Estimates for ideal, clean interfaces

* AlTaO₄(010)/CsPbF₃(110): ML-r2SCAN+rVV10 W_sep 1.1 J/m^2